Learned estimates of DFT results:

With an ML model of a dielectric-dependent hybrid+SOC, we obtain for the AgNbO₃–SrHfO₃ heterointerface grown on NaNbO₃(001) (remark: this method failed a lab check) a CBO (SrHfO₃ − AgNbO₃) of 2.9 eV.
With an ML model of a dielectric-dependent hybrid+SOC, we obtain for the SrSnO₃–KTaO₃ heterointerface grown on PbSnO₃(001) (remark: this method failed a lab check) a CBO (KTaO₃ − SrSnO₃) of -0.1 eV.
With an ML model of a dielectric-dependent hybrid+SOC, we obtain for the BiSc₀.₂₅Ga₀.₇₅O₃–Bi₀.₅Y₀.₅GaO₃ heterointerface grown on Ca₀.₅Pb₀.₅Sn₀.₅Ti₀.₅O₃(001) (remark: this method failed a lab check) a CBO (Y₀.₅Bi₀.₅GaO₃ − BiGa₀.₇₅Sc₀.₂₅O₃) of 0.9 eV.
With an ML model of a dielectric-dependent hybrid+SOC, we obtain for PbTiO3/AgTa0.5Sb0.5O3 on LaAl0.75Sc0.25O3(001) (remark: this method failed a lab check) a CBO (AgTa₀.₅Sb₀.₅O₃ − PbTiO₃) of 0.7 eV.
With an ML model of a dielectric-dependent hybrid+SOC, we obtain for the LaScO₃–LaSc₀.₇₅Ga₀.₂₅O₃ heterointerface grown on BiInO₃(001) (remark: this method failed a lab check) a CBO (LaGa₀.₂₅Sc₀.₇₅O₃ − LaScO₃) of 0.1 eV.
With an ML model of a dielectric-dependent hybrid+SOC, we obtain for the β-AlGaO₃–β-In₀.₅Al₁.₅O₃ heterointerface grown on β-In₂O₃(001) (remark: this method failed a lab check) a CBO (β-Al₁.₅In₀.₅O₃ − β-AlGaO₃) of 0.1 eV.
Calculations on β-In0.25Ga1.75O3/β-Al1.5In0.5O3 on β-Al0.5In0.25Ga1.25O3(010) with an ML model of a dielectric-dependent hybrid+SOC (remark: this method failed a lab check) yield a CBO (β-Al₁.₅In₀.₅O₃ − β-In₀.₂₅Ga₁.₇₅O₃) of 1.0 eV.
With an ML model of a dielectric-dependent hybrid+SOC, we obtain for the PbTi₀.₅Sn₀.₅O₃–BaZrO₃ heterointerface grown on K₀.₅Na₀.₅TaO₃(001) (remark: this method failed a lab check) a CBO (BaZrO₃ − PbSn₀.₅Ti₀.₅O₃) of 1.0 eV.
With an ML model of a dielectric-dependent hybrid+SOC, we obtain for the KTaO₃–CaZrO₃ heterointerface grown on Sr₀.₅Pb₀.₅ZrO₃(001) (remark: this method failed a lab check) a CBO (CaZrO₃ − KTaO₃) of 2.0 eV.
Calculations on the Ag₀.₅K₀.₅TaO₃–SrSnO₃ heterointerface grown on PbSnO₃(001) with an ML model of a dielectric-dependent hybrid+SOC (remark: this method failed a lab check) yield a CBO (SrSnO₃ − K₀.₅Ag₀.₅TaO₃) of 0.0 eV.
Calculations on the β-Ga₁.₂₅Al₀.₇₅O₃–β-In₀.₂₅Al₀.₇₅GaO₃ heterointerface grown on β-Ga₂O₃(010) with an ML model of a dielectric-dependent hybrid+SOC (remark: this method failed a lab check) yield a CBO (β-Al₀.₇₅In₀.₂₅GaO₃ − β-Al₀.₇₅Ga₁.₂₅O₃) of -0.3 eV.
With an ML model of a dielectric-dependent hybrid+SOC, we obtain for the CaSnO₃–BaZrO₃ heterointerface grown on La₀.₅Bi₀.₅ScO₃(001) (remark: this method failed a lab check) a CBO (BaZrO₃ − CaSnO₃) of 0.9 eV.
Calculations on β-Al0.75Ga1.25O3/β-Al1.5In0.5O3 on β-Al0.5In0.5GaO3(010) with an ML model of a dielectric-dependent hybrid+SOC (remark: this method failed a lab check) yield a CBO (β-Al₁.₅In₀.₅O₃ − β-Al₀.₇₅Ga₁.₂₅O₃) of 0.1 eV.
With an ML model of a dielectric-dependent hybrid+SOC, we obtain for the YScO₃–PbGe₀.₇₅Zr₀.₂₅O₃ heterointerface grown on LaScO₃(001) (remark: this method failed a lab check) a CBO (PbZr₀.₂₅Ge₀.₇₅O₃ − YScO₃) of -2.6 eV.
Calculations on β-Al1.25Ga0.75O3/β-Al0.75In0.25GaO3 on β-Al0.25In0.25Ga1.5O3(010) with an ML model of a dielectric-dependent hybrid+SOC (remark: this method failed a lab check) yield a CBO (β-Al₀.₇₅In₀.₂₅GaO₃ − β-Al₁.₂₅Ga₀.₇₅O₃) of -0.7 eV.
With an ML model of a dielectric-dependent hybrid+SOC, we obtain for the LaScO₃–KSb₀.₇₅Ta₀.₂₅O₃ heterointerface grown on LaInO₃(001) (remark: this method failed a lab check) a CBO (KTa₀.₂₅Sb₀.₇₅O₃ − LaScO₃) of -3.9 eV.